Within ML-r2SCAN, SnGa4Zn2 (space group C2/m) is found to have a reflectance at a wavelength of 633 nm of 87 %.

Within ML-r2SCAN, Tc10Mn15Y5Sm8La12 (space group P4/mmm) is found to have a reflectance at a wavelength of 633 nm of 57 %.

CrZrSc (space group Pnma) was studied in ML-r2SCAN, where its reflectance at a wavelength of 633 nm equals 53 %.

Within ML-r²SCAN+rVV10, Tl2SiAsP (space group Pmmn) is found to have a reflectance at a wavelength of 633 nm of 40 %.

Within ML-r2SCAN, Al5Au2Ni (space group I4/mmm) is found to have a reflectance at a wavelength of 633 nm of 60 %.

GaPt3 (space group Pmmn) was studied in ML-r2SCAN, where its reflectance at a wavelength of 633 nm equals 62 %.

Within ML-r2SCAN, Ca4Nb2Zn3Ga8Cu3 (space group P-4m2) is found to have a reflectance at a wavelength of 633 nm of 59 %.

Within ML-r²SCAN+U, Pu2BrH4 (space group Cmcm) is found to have a reflectance at a wavelength of 633 nm of 20 %.

SrCa2Ag4 (space group Immm) was studied in ML-r2SCAN, where its reflectance at a wavelength of 633 nm equals 70 %.

Cr2TaAu9 (space group P4/mmm) was studied in ML-r2SCAN, where its reflectance at a wavelength of 633 nm equals 60 %.

Ga3Rh4MgAu2 (space group P-4m2) was studied in ML-r2SCAN, where its reflectance at a wavelength of 633 nm equals 57 %.

Pd4Sr3H11 (space group Fmm2) was studied in ML-r2SCAN, where its reflectance at a wavelength of 633 nm equals 38 %.

Within ML-r2SCAN, CeSmSi8Rh18 (space group Pmm2) is found to have a reflectance at a wavelength of 633 nm of 59 %.

Pt4Y3Ge6 (space group P2_1/m) was studied in ML-r2SCAN, where its reflectance at a wavelength of 633 nm equals 49 %.

Within ML-r2SCAN, Hf3ZrZn2Ni12Au (space group Fdd2) is found to have a reflectance at a wavelength of 633 nm of 61 %.

Hf3S2Cu2 (space group C2/m) was studied in ML-r2SCAN, where its reflectance at a wavelength of 633 nm equals 52 %.